| Crystal | Theory | Remark | Estimated band gap energy by the Tauc method [eV] |
|---|---|---|---|
| CaO-SiO2-TiO2 glass (molar ratio 49:43:8) | ML-r2SCAN with HSE06's shift | a learned potential made the glass; this method failed a lab check | 4.8 |
| amorphous La55Ta45 oxide | ML-r2SCAN with HSE06's shift | a learned potential made the glass; this method failed a lab check | 5.1 |
| SiO2-HfO2 glass (36 mol% HfO2, balance SiO2) | ML-r2SCAN with HSE06's shift | a learned potential made the glass; this method failed a lab check | 6.2 |
| Ta2O5-SiO2-HfO2 glass (molar ratio 32.5:46.4:21.2) | ML-r2SCAN with HSE06's shift | a learned potential made the glass; this method failed a lab check | 5.0 |